Estimates for ideal, clean interfaces

{"compound": "Pbam Bi2Al4O9(100) on P-4m2 AlInAs2(112) [zincblende (110)]", "method": "estimated r2SCAN+rVV10", "ideal work of separation [J/m^2]": 0.7}